Estimates for ideal, clean interfaces

surrogate r2SCAN+rVV10 predicts that MoO₂(100) [P4₂/mnm] on BaAg₅(112̄1) [P6/mmm] has a work of separation W_sep of 1.2 J m-2. surrogate r2SCAN+rVV10 predicts that Rh(110) [Fm3̄m] on SiO₂(101̄0) [P3₂21] (remark: this method failed a lab check: work of separation) has a work of separation W_sep of 2.5 J m-2. surrogate r2SCAN+rVV10 predicts that Ir₃Si(001) [I4/mcm] on Ca₄As₂O(001) [I4/mmm] (remark: this method failed a lab check: work of separation) has a work of separation W_sep of 2.06 J m-2. surrogate r2SCAN+rVV10 gives Cd(0001) on Ti-ended Ti3AlC2(0001) (312 MAX structure) (remark: this method has passed no lab check, and failed one on pairs that react) a work of separation W_sep of 3.04 J m-2. surrogate r2SCAN+rVV10 gives Al₂TiO₅(010) [Cmcm] on GaF₃(101̄4) [R3̄c] a work of separation W_sep of 1.78 J m-2. surrogate r2SCAN+rVV10 predicts that Hf₃Ge₂(111) [P4/mbm] on Ta₂GaC(0001) [P6₃/mmc] has a work of separation W_sep of 4.13 J m-2. surrogate r2SCAN+rVV10 predicts that a Ca(001) coating on PtSi(210) (remark: this method has passed no lab check, and failed one on pairs that react) has a work of separation W_sep of 2.58 J m-2. surrogate r2SCAN+rVV10 gives P-6m2 GaSe(0001) on Cmcm BaCu4S3(010) a work of separation W_sep of 0.35 J m-2. surrogate r2SCAN+rVV10 predicts that W(110) [Im3̄m] on AuZn(111) [Pm3̄m] has a work of separation W_sep of 3.36 J m-2. surrogate r2SCAN+rVV10 gives YP(100) [Fm3̄m] on ZrH₂(101) [I4/mmm] a work of separation W_sep of 1.32 J m-2. surrogate r2SCAN+rVV10 gives BaTiO₃(100) [P4mm] on PtF₄(100) [Fdd2] a work of separation W_sep of 1.63 J m-2. surrogate r2SCAN+rVV10 gives SrNbO₃(100) [Pnma] on Rh₂P(110) [Fm3̄m] a work of separation W_sep of 2.95 J m-2. surrogate r2SCAN+rVV10 predicts that P63/mmc WS2(0001) on I-4 ZnAl2Se4(100) has a work of separation W_sep of 0.18 J m-2. surrogate r2SCAN+rVV10 predicts that Pm-3m NbO(110) on P42/mnm TiO2(110) (remark: this method failed a lab check: work of separation) has a work of separation W_sep of 1.66 J m-2. surrogate r2SCAN+rVV10 predicts that Pm-3m Sc3InN(111) on P63/mmc Zr2N2S(0001) (remark: this method failed a lab check: work of separation) has a work of separation W_sep of 2.55 J m-2. surrogate r2SCAN+rVV10 predicts that Mo₂N(001) [I4₁/amd] on Fe₃Si(110) [Fm3̄m] has a work of separation W_sep of 3.71 J m-2.